All results below come from a machine-learned surrogate that estimates what the named method would give; none is a calculation or measurement. Some random noise has been added.

If you need the film-substrate work of separation (including relaxation, with the impurity remaining on the surface where it is more stable) for Cu(001)/B-ended TaB2(0001) (aluminium diboride structure) with 9.8 Cl atoms per square nanometre between film and substrate (remark: not checked against measurements), estimated r2SCAN gives 0.1 J/m2.
Here the work of separation (relaxed separated slabs minus the joined interface, per unit area, with the impurity on its preferred side) for a film of Au(001) on rutile-type IrO2(100) with 9.4 atoms of O per square nanometre at the interface (remark: not checked against measurements) is given by estimated r2SCAN as 1.4 J/m².
Modelling the Sn(100)-on-AlF3(11-20) (rhombohedral trifluoride structure) interface carrying 4.8 N atoms per square nanometre (remark: not checked against measurements) with estimated r2SCAN, one finds that the film-substrate work of separation (including relaxation, with the impurity remaining on the surface where it is more stable) is 0.1 J/m2.
For the interface between Pt(111) and B-ended ReB2(0001) (rhenium diboride structure) containing an amount of B equivalent to 1/4 ML (remark: this method has passed no lab check, and failed one on pairs that react), we find the estimated r2SCAN+rVV10 work of separation to be about 2.54 J/m².
As for a film of Ir(111) on rhenium diboride-type ReB2(10-10) with H at a coverage of 0.57 ML at the interface (remark: this method has passed no lab check, and failed one on pairs that react), the work of separation (relaxed separated slabs minus the joined interface, per unit area, with the impurity on its preferred side) with estimated r2SCAN+rVV10 comes out at about 2.7 J/m2.
[estimated r2SCAN] The work of adhesion (energy per area to part the interface into relaxed surfaces, leaving the impurity where the energy is lower) for the Cu(001)/Ta-ended aluminium diboride-type TaB2(0001) interface after the addition of a sheet density of 7.6e14 O atoms per cm² (remark: not checked against measurements) is 1.4 J/m2.
This section concerns the In(101)/tungsten carbide-type TaN(10-10) interface with an amount of H equivalent to 1 ML (remark: this method has passed no lab check, and failed one on pairs that react), whose relaxed separation energy per unit area in estimated r2SCAN+rVV10 is 0.4 J/m2.
The predicted relaxed interfacial work of separation for Pd(111) on ZrO2(110) (polar orthorhombic hafnia structure) with 1.2e15 atoms/cm² of Ti trapped beneath the film (remark: this method failed a lab check: a work of adhesion's change between two substrates), using estimated r2SCAN+rVV10, is 1.96 J/m2.
Modelling CuAu(101) on SiC(10-10) (4H structure) with 4.0e14 atoms/cm² of H trapped beneath the film (remark: not checked against measurements) with estimated r2SCAN, one finds that the relaxed work of separation is 1.0 J/m2.
With the estimated r2SCAN functional, the relaxed separation work for tetragonal zirconia-type ZrO2(101) coated with Ir(111), with S impurities at 6.6e14 cm⁻² at the boundary (remark: not checked against measurements) works out to 0.17 J/m2.
Entry for a layer of Re(0001) on a substrate of Si3N4(0001) (β-silicon nitride structure) with a sheet density of 8.0e14 C atoms per cm² sandwiched between them (remark: this method failed its lab check): estimated r2SCAN+rVV10 relaxed separation work = 3.51 J/m2.
In this work, the relaxed separation work for Rh(111) deposited over Mg at a dose of 5.0e14 cm^-2 on CaCO3(10-14) (calcite structure) (remark: this method failed a lab check: a work of adhesion's change between two substrates) at the estimated r2SCAN+rVV10 level is about 0.99 J/m².
Q: What is the estimated r2SCAN interfacial work of separation (both surfaces relaxed, impurity retained by the one that binds it more strongly) for a film of Mo(110) on V-ended V3Si(001) (A15 structure) with F impurities at 8.0e14 cm⁻² at the interface (remark: not checked against measurements)? A: about 1.2 J/m².
The table lists the estimated r2SCAN+rVV10 relaxed separation work for the interface between Au(111) and zinc blende-type SiC(110) containing an amount of H equivalent to 0.77 ML (remark: this method failed its lab check) as 0.5 J/m2.
For an overlayer of Ru(0001) on PbO(001) (litharge structure) with 1.3e15 Ti atoms per square centimetre at the buried interface (remark: this method failed a lab check: a work of adhesion's change between two substrates), we find the estimated r2SCAN+rVV10 impurity-modified work of separation to be 0.7 J/m2.
Evaluating the separation energy per unit area (after relaxation, impurity kept on the side that minimizes the energy) for Rh(001) deposited over 4.4 atoms/nm² of Cl on bixbyite-type Sc2O3(110) (remark: this method failed a lab check: a work of adhesion's change between two substrates) with estimated r2SCAN+rVV10 gives 0.6 J/m2.
